Rh (111) bonded to SrF₂ (111) | ML-r2SCAN+rVV10 with HSE06 band edges | electron injection barrier 3.9 eV
Hf₂Ac₂O₇ (No. 227) | ML-r2SCAN (remark: without LO-TO splitting) | top zone-centre optical mode 736 cm-1
PbAcO₂Cl (No. 107) | ML-r2SCAN+rVV10 | effective mass of a hole (m*h) 1.7 m0
amorphous Si28Sb14S31Se27 | ML-r2SCAN (remark: a learned potential made the glass) | static dielectric constant ε0 8